Output of a DFT surrogate for real and hypothetical materials (not simulated directly)

Task: estimate the ML-r²SCAN+rVV10 with HSE06 band edges result for NiAl(110) on an orthorhombic perovskite-type CaSnO3(001) substrate.
Answer: electron barrier 0.45 eV